{"compound": "Ba2CuGa", "space_group": "R3m, No. 160", "method": "ML-r2SCAN+rVV10", "average acoustic velocity [km/s]": 1.2}
{"compound": "Ni7Al", "space_group": "Fm-3m", "method": "ML-r2SCAN meta-GGA", "average acoustic velocity [km/s]": 3.8}
{"compound": "CsGaSTe", "space_group": "C2/c, No. 15", "method": "ML-r2SCAN+rVV10", "average acoustic velocity [km/s]": 1.5}
{"compound": "In2SiSnTi4", "space_group": "P-6m2, No. 187", "method": "ML-r2SCAN meta-GGA", "average acoustic velocity [km/s]": 3.4}
{"compound": "GeRbTe3", "space_group": "Cc, No. 9", "method": "ML-r2SCAN+rVV10", "average acoustic velocity [km/s]": 1.4}
{"compound": "F5La3O2", "space_group": "Pnma, No. 62", "method": "ML-r2SCAN meta-GGA", "average acoustic velocity [km/s]": 2.9}
{"compound": "La8YHf6GaN16", "space_group": "R3m", "method": "ML-r2SCAN meta-GGA", "average acoustic velocity [km/s]": 3.7}
{"compound": "Ag2Mg3(AsO4)3", "space_group": "C2/c", "method": "ML-r2SCAN meta-GGA", "average acoustic velocity [km/s]": 3.5}
{"compound": "Ag2Al4Ga27Pd22", "space_group": "Pc, No. 7", "method": "ML-r2SCAN meta-GGA", "average acoustic velocity [km/s]": 2.6}
{"compound": "Ag2CuF6Sn", "space_group": "P21/c, No. 14", "method": "ML-r2SCAN meta-GGA", "average acoustic velocity [km/s]": 1.8}
{"compound": "La2RuTa", "space_group": "P4/mmm, No. 123", "method": "ML-r2SCAN meta-GGA", "average acoustic velocity [km/s]": 1.9}
{"compound": "InSnSr2", "space_group": "Pmma, No. 51", "method": "ML-r2SCAN meta-GGA", "average acoustic velocity [km/s]": 2.2}
{"compound": "Al2BiCu5La5Mg", "space_group": "I4/mcm, No. 140", "method": "ML-r2SCAN meta-GGA", "average acoustic velocity [km/s]": 2.2}
{"compound": "BiPd5Se", "space_group": "P4/mmm, No. 123", "method": "ML-r2SCAN meta-GGA", "average acoustic velocity [km/s]": 1.6}
{"compound": "Au2Ga2Mg", "space_group": "P63/mmc, No. 194", "method": "ML-r2SCAN meta-GGA", "average acoustic velocity [km/s]": 1.4}
{"compound": "CoMnTiV", "space_group": "P4mm, No. 99", "method": "ML-r2SCAN meta-GGA", "average acoustic velocity [km/s]": 4.1}
{"compound": "NbRh2ScSn2", "space_group": "Pmn21, No. 31", "method": "ML-r2SCAN meta-GGA", "average acoustic velocity [km/s]": 2.9}
{"compound": "As7BiCu2Sr4", "space_group": "R3, No. 146", "method": "ML-r2SCAN meta-GGA", "average acoustic velocity [km/s]": 2.3}
{"compound": "ZrNiRhGa", "space_group": "I-4m2", "method": "ML-r2SCAN meta-GGA", "average acoustic velocity [km/s]": 2.6}
{"compound": "GeInIr2", "space_group": "P4/mmm, No. 123", "method": "ML-r2SCAN meta-GGA", "average acoustic velocity [km/s]": 2.2}
{"compound": "Au2MgRh3", "space_group": "P-3m1, No. 164", "method": "ML-r2SCAN meta-GGA", "average acoustic velocity [km/s]": 2.4}
{"compound": "GaWSbO6", "space_group": "Pbcn", "method": "ML-r2SCAN+U", "average acoustic velocity [km/s]": 3.2}
{"compound": "AsCr2NiO6", "space_group": "R3, No. 146", "method": "ML-r2SCAN+U", "average acoustic velocity [km/s]": 4.9}
{"compound": "Al3SbSc", "space_group": "Imma, No. 74", "method": "ML-r2SCAN meta-GGA", "average acoustic velocity [km/s]": 3.6}
{"compound": "NaO6Sr3V", "space_group": "R-3c, No. 167", "method": "ML-r2SCAN meta-GGA", "average acoustic velocity [km/s]": 4.0}
{"compound": "BRu3", "space_group": "Cmcm, No. 63", "method": "ML-r2SCAN meta-GGA", "average acoustic velocity [km/s]": 3.6}
{"compound": "Fe2Hg3Nb2O12Sr", "space_group": "R3, No. 146", "method": "ML-r2SCAN+U", "average acoustic velocity [km/s]": 3.2}
{"compound": "Er2Se4Sn", "space_group": "Pnma, No. 62", "method": "ML-r2SCAN+rVV10", "average acoustic velocity [km/s]": 2.1}
{"compound": "NaSrHfSbO6", "space_group": "F-43m", "method": "ML-r2SCAN meta-GGA", "average acoustic velocity [km/s]": 4.5}
{"compound": "Gd2H20La16O20S2", "space_group": "P-1, No. 2", "method": "ML-r2SCAN+rVV10", "average acoustic velocity [km/s]": 3.0}
{"compound": "Ge8S2Se3Te3", "space_group": "Cmmm, No. 65", "method": "ML-r2SCAN+rVV10", "average acoustic velocity [km/s]": 2.7}
{"compound": "AsCdIrO6", "space_group": "Cc, No. 9", "method": "ML-r2SCAN meta-GGA", "average acoustic velocity [km/s]": 3.1}